Learned estimates of DFT results for known or invented materials.

At the ML-r²SCAN+rVV10 level, Ni(111) in contact with VB(101) (CrB type) (remark: this method failed a lab check) shows an ideal work of separation of 4.6 J/m².
According to ML-r2SCAN, Sr3Zn3Al (C2/m) has a formation energy from the elements of -0.2 eV atom⁻¹.
At the ML-r2SCAN level, copper containing dissolved calcium at 700 kelvin shows a grain boundary segregation free energy of -1.3 eV.
According to ML-r²SCAN+rVV10 with HSE06 band edges, a Cu2CdGeSe4(001) (I-42m)/InAs(100) (F-43m) heterostructure has a valence band offset (Cu2CdGeSe4 relative to InAs) of -0.7 eV.
According to ML-RPBE, a (111)-oriented Sn2Ni3Si surface (Fd-3m) has a RPBE Ead(CO) of -1.1 eV.
At the ML model of a dielectric-dependent hybrid+SOC level, La0.5Y0.5Ga0.5Lu0.5O3/Ca0.5Pb0.5Sn0.5Ti0.5O3 on KTaO3(001) (remark: this method failed a lab check) shows a conduction band offset (Ca0.5Pb0.5Sn0.5Ti0.5O3 relative to La0.5Y0.5Ga0.5Lu0.5O3) of -2.3 eV.
At the ML-r2SCAN level, Li18BeCl20 (P-42m) shows an estimated electronic band gap of 6.5 eV.
According to ML-r2SCAN, Sr2InAlS5 (Cmc21) has an average lattice thermal conductivity κL at 300 K without isotope scattering (Boltzmann transport equation, r2SCAN) of 1.4 W m-1 K-1.
According to ML-r2SCAN, a (11-20)-oriented Hf3Mn3Al4Ni3Pd3 surface (P63/mcm) has a surface energy σ of 2.0 J/m².
According to ML-r2SCAN, amorphous Fe74Ni16Zr6P4 (remark: a learned potential made the glass; the modulus is about 15% above a fully relaxed glass's) has a modulus of elasticity in tension of 137 GPa.
At the ML-r2SCAN level, Si0.51Sr0.49O0.84N0.45 glass (remark: a learned potential made the glass) shows a static dielectric constant of 11.
At the ML-r²SCAN, quasi-harmonic to first order level, Ge3O3N2 (Pbam) shows an average linear CTE at 300 K (r2SCAN) of 5 ×10⁻⁶ K⁻¹.
According to ML-r2SCAN, Ba2Pd6AsBi (C2/m) has an estimated electronic band gap of 0.0 eV.
According to ML-r²SCAN+D3, amorphous Ge13Si87 (remark: a learned potential made the glass) has an estimated gap without tail states of 1.8 eV.
According to ML-r²SCAN+rVV10, indium oxide fluoride (Pbcm) has a shear modulus of elasticity of 50 GPa.
At the ML-r2SCAN level, the a-SiO2/a-HfO2 interface with Ge–Al oxide interlayer (cation ratio 75:25) (remark: a learned potential made the glass; this method failed a lab check; the HfO2 is largely crystalline) shows a Vth shift of 0.02 V.
At the ML model of a calculation of effective masses (r²SCAN on HSE06's structure, without spin-orbit coupling) level, AcInS3 (Pnma) shows a direction-averaged hole mass of 1.1 m_0.
At the ML-r2SCAN level, Sc12PtGa3 (P4/mmm) shows an estimated electronic band gap of 0.0 eV.
According to ML-r2SCAN, a (103)-oriented CsZn4(BO3)(PO4)2 surface (P21/m) has an ionization potential of 6.1 eV.
According to ML-r²SCAN+rVV10 with HSE06 band edges, a NbGe2(0001) (P6222)/Ag2BaSnSe4(010) (I222) stack (remark: this method failed a lab check) has a barrier height ΦBn of 0.7 eV.
At the ML-r²SCAN+rVV10 level, Hf0.93Lu0.07ON0.64 glass (remark: a learned potential made the glass) shows a modulus of elasticity in tension of 162 GPa.
According to ML-r2SCAN, TaAl24Pd38PtAu2 (P-4m2) has a formation energy from the elements of -0.8 eV atom⁻¹.
According to ML-r²SCAN with HSE06 band edges, the Ge(111)–Ti2N interface (remark: this method failed a lab check) has a barrier height ΦBn of 0.5 eV.
According to ML-r²SCAN+rVV10 with HSE06 band edges, an O_S center in Bi2TeS2 (P41212) (at the chemical potential limit most favorable to the defect) (remark: further charges may be stable) has a formation energy with the Fermi level at midgap of 0.7 eV.
At the ML-r²SCAN+rVV10 level, Cs3Pu2HfSe6 (C2/m) shows a plasma frequency ωp of 0.7 eV.
At the ML-r2SCAN level, Cu and Al on each other's sites in Se2AlCu (P21) (charge: 0) shows a site-exchange energy for two neighboring atoms of 1.2 eV.
According to ML-r²SCAN+rVV10 with HSE06 band edges, Im-3m Fe(111) on I4/mmm Bi2O2Te(112) (remark: this method failed a lab check) has a barrier height ΦBn of -0.5 eV.
At the ML-r²SCAN+rVV10 level, a (015)-oriented NiSmGe2 surface (Pnma) shows a work function φ of 3.9 eV.
At the ML-r²SCAN with HSE06's shift level, Si0.85Al0.15O0.32N1.07 glass (remark: a learned potential made the glass; this method failed a lab check) shows an estimated Tauc optical gap of 4.8 eV.
At the ML-RPBE level, a (110)-oriented Pt3GeSi2 surface (P21/m) shows a DFT-RPBE adsorption energy E_ads of S of -0.6 eV.
At the ML-r²SCAN+rVV10 level, SrHfSc4Ni2P7 (Cm) shows a shear modulus of elasticity of 62 GPa.
At the ML-r²SCAN+rVV10 level, BaSrTi2O6(100) (I4mm) [perovskite (110)] with a Lu(0001) (P63/mmc) overlayer (remark: this method failed a lab check) shows an ideal work of separation of 2.7 J/m².